# ML estimates for real and hypothetical materials

[ML-r2SCAN] Au3La2Pd4 (C2/m): estimated band gap Eg = 0.00 eV